# A fitted model's guesses for possibly hypothetical materials

Within ML-r2SCAN, triclinic AgTlZr2NF14 in P-1 is found to have a bulk modulus of 18 GPa.

Within ML-r2SCAN, tetragonal Zr4Sc in I4/m is found to have a bulk modulus of 81 GPa.

Within ML-r2SCAN, orthorhombic Zn4Co2Ba in Immm is found to have a bulk modulus of 58 GPa.

elpasolite ErNaCs2F6 was studied in ML-r2SCAN, where its bulk modulus equals 39 GPa.

rhombohedral Zr5C in R-3m was studied in ML-r2SCAN, where its bulk modulus equals 104 GPa.

tetragonal Co3GeTe4 in I-42m was studied in ML-r²SCAN+rVV10, where its bulk modulus equals 61 GPa.

Zr2IrMg2P3 in P63/mmc was studied in ML-r2SCAN, where its bulk modulus equals 120 GPa.

hexagonal Al3Ir2RhCa3 in P-62m was studied in ML-r2SCAN, where its bulk modulus equals 86 GPa.

Within ML-r²SCAN+rVV10, YPoO3(NO3) in Cmce is found to have a bulk modulus of 51 GPa.

Within ML-r2SCAN, orthorhombic InCu2Ca2 in Cmmm is found to have a bulk modulus of 47 GPa.

LaSi2Ni11IrRh in P21/m was studied in ML-r2SCAN, where its bulk modulus equals 191 GPa.

orthorhombic Cu2BS3 in Cmc2_1 was studied in ML-r2SCAN, where its bulk modulus equals 101 GPa.